Surrogate-model predictions for real and hypothetical materials:

| compound | space group | system | method | remark | result |
|---|---|---|---|---|---|
| SrSnO$_{3}$/La$_{0.5}$Bi$_{0.5}$Sc$_{0.5}$Lu$_{0.5}$O$_{3}$, (001) orientation, at the in-plane lattice constant of NdScO$_{3}$ | - | - | an ML model of a dielectric-dependent hybrid + SOC | this method failed a lab check | conduction band lineup (second layer measured from the first layer) 1.1 eV |
| AuCr2HS4 | Pmmn | S and H on each other's sites, charge: 0 | ML-r2SCAN+rVV10 | - | E$_{f}$ (close antisite pair) 3.1 eV |
| non-crystalline 66.7SiO$_{2}$-22Ta$_{2}$O$_{5}$-8.7La$_{2}$O$_{3}$-2.7Al$_{2}$O$_{3}$ (mol%) | - | - | an ML model of a learned potential | - | density ρ 4.5 g cm⁻³ |
| 4H-SiC(000-1) contacted by TaIr$_{3}$ | - | - | ML-r2SCAN | - | areal energy density of the interface 1.5 J/m^2 |
| Sr14Mg7Sb2O26 | C2/c | - | ML-HSE06 | - | optical permittivity ε$_{opt}$ 3.3 |
| hexagonal YSF(10-10)/rhombohedral LiCoO2(10-14) heterojunction | - | - | ML-r2SCAN+rVV10 with HSE06 band edges | - | valence band lineup (film measured from the substrate) 0.1 eV |
| non-crystalline Mg$_{0.72}$Si$_{0.28}$O$_{0.931}$N$_{0.233}$ | - | - | ML-r2SCAN | a learned potential made the glass | formation energy per atom -2.5 eV/atom |
| WSe$_{2}$(0001)/Mg$_{2}$PN$_{3}$(100) interface | - | - | ML-r2SCAN+rVV10 | this method failed a lab check | work of separation W$_{sep}$ 0.5 J/m^2 |
| a-Fe$_{55}$Co$_{20}$B$_{25}$ | - | - | ML-r2SCAN | a learned potential made the glass | density ρ 7.5 g cm⁻³ |
| As$_{3}$TiV$_{4}$ | Pnma, No. 62 | (100) facet | ML-r2SCAN | - | workfunction 4.3 eV |
| Y$_{2}$O$_{3}$ (yttrium sesquioxide) | Pnma, No. 62 | Zr substituting for Y | ML-r2SCAN with HSE06 band edges | further charges may be stable | charge-state transition level (+1/0) referenced to the VBM 4.1 eV |
| Y8FeCo3C8 | P42/m | - | ML-r2SCAN | - | estimated band-gap energy 0.0 eV |
| Mg2Pt5Ge | Pbam | (041) surface | ML-r2SCAN | - | workfunction 4.9 eV |
| GaAs/In$_{0.375}$Al$_{0.625}$P$_{0.75}$Sb$_{0.25}$, (001) orientation, at the in-plane lattice constant of GaAs | - | - | ML-HSE06 + SOC | this method failed a lab check | valence band lineup (first layer measured from the second layer) 0.0 eV |
| Al$_{3}$Dy$_{2}$Si$_{2}$ | C2/m, No. 12 | (201) facet | ML-r2SCAN | - | surface energy σ 1.3 J/m^2 |
| GeK$_{4}$Se$_{6}$Sn | P1, No. 1 | - | ML-HSE06 | - | estimated band-gap energy 2.7 eV |
| Bi$_{3}$Ge$_{2}$S | Pnnm, No. 58 | (011) facet | ML-r2SCAN+rVV10 | - | workfunction 4.2 eV |
| non-crystalline Si$_{0.78}$Mg$_{0.22}$O$_{1.454}$N$_{0.217}$ | - | - | ML-r2SCAN | a learned potential made the glass | total dielectric constant (electronic + ionic) 5.7 |
| B$_{2}$LuNaO$_{2}$Pt$_{6}$ | Amm2, No. 38 | (100) facet | an ML model of the study of adsorption in HSE06+D4 (starting from r2SCAN's structures) | - | HSE06+D4 adsorption energy of hydrogen -1.0 eV |
| V$_{2}$AlC(10-10)/NiF$_{2}$(100) interface | - | - | ML-r2SCAN+rVV10 | this method failed a lab check | work of separation W$_{sep}$ 1.2 J/m^2 |
| non-crystalline As$_{11}$Ge$_{8}$Sb$_{18}$Se$_{63}$ | - | - | ML-r2SCAN+D3 | a learned potential made the glass | formation energy per atom -0.1 eV/atom |
| IrLa$_{3}$Pd | C2/m, No. 12 | (001) facet | ML-r2SCAN | - | workfunction 2.7 eV |
| BaO$_{6}$TaV | P2$_{1}$, No. 4 | - | ML-r2SCAN | - | electron effective mass 4 m_0 |
| GaAs/In$_{0.4375}$Al$_{0.5625}$As$_{0.25}$P$_{0.75}$, (001) orientation, at the in-plane lattice constant of GaAs | - | - | ML-HSE06 + SOC | this method failed a lab check | valence band lineup (first layer measured from the second layer) 0.6 eV |